Values estimated by a neural network for materials that may not exist (not first-principles results)

Calculations on the (101) surface of TbMoB4 (Pbam) with ML-DFT-r2SCAN yield a specific surface energy of 2.63 J/m2.

With ML-DFT-r2SCAN, we obtain for the (201) surface of Sm3SiS6Cl (P21) a specific surface energy of 0.54 J/m2.

Calculations on the (100) surface plane of Ge4La2O4Si8Zr (Pbcm, orthorhombic) with ML-DFT-r2SCAN yield a specific surface energy of 1.17 J/m2.

With ML-DFT-r2SCAN, we obtain for the (11-20) surface plane of AlIr5 (P-62m, hexagonal) a specific surface energy of 2.42 J/m2.